Surrogate-model predictions for known or invented materials (not calculations)

Compound & Space group & Method & Hole effective mass m$_h$* [m_0] \\
\hline
rhombohedral In$_3$O$_3$(PO$_4$) & R3m & ML-DFT-r2SCAN & 4 \\